Estimates from a network trained on simulations for possibly hypothetical materials (not simulated directly).

| crystal | symmetry | functional | predicted band gap E<sub>g</sub> [eV] |
|---|---|---|---|
| lead europium aluminum telluride PbEu<sub>2</sub>AlTe<sub>4</sub> | P-6m2 | ML-HSE | 0.97 |